A fitted model's guesses for real and hypothetical materials

CaAl₂Ge₂O₈ (P3̄, #147) | ML-r²SCAN | elastic stiffness constant C11 184 GPa
Sr2CuFeO3Se (Pnma) | ML-r2SCAN and PBEsol+U | birefringence δ 0.160
LaY₃VCr₆MoO₁₈ (Pm, #6) | ML-r2SCAN+U | energy offset ΔE to the next same-spin valence band 0.089 eV
orthorhombic CaTiO₃(001)/cubic BaF₂(110) | ML-r2SCAN+rVV10 | potential step due to the interface dipole 1.87 eV